Neural-network predictions for materials that may not exist:

Calculations on the junction between In0.9375Al0.0625As0.875Sb0.125 and InAsSb (Sb fraction 0.25) grown on AlP(001) with ML-HSE06 with spin–orbit coupling (remark: this method failed a lab check) yield a valence band discontinuity ΔEv (positive if higher in the first layer) of -0.2 eV.
With ML-HSE06, we obtain for a Ge atom occupying a Se lattice site in RhSbSe (P213) (remark: further charges may be stable) a (0/−1) acceptor level above the valence band of 0.3 eV.